Output of a DFT surrogate for possibly hypothetical materials (not simulated directly):

a Nb0.9Zr0.1O2.45/gallium phosphide stack was studied in ML-r2SCAN with hybrid band edges (remark: a learned potential made the glass; this method failed a lab check), where its barrier height for electrons going from the semiconductor to the insulator equals 0.13 eV.